# Machine-learning estimates for possibly hypothetical materials

Within ML-r2SCAN, tetragonal lanthanum orthovanadate (LaVO4) (I41/a, #88) (T = 300 K) is found to have a median free path (heat carriers) of 19.8 nm.
Within ML-r2SCAN+U, SrNiZnF6 (P-31c) (at 300 K) is found to have a median free path (heat carriers) of 19.6 nm.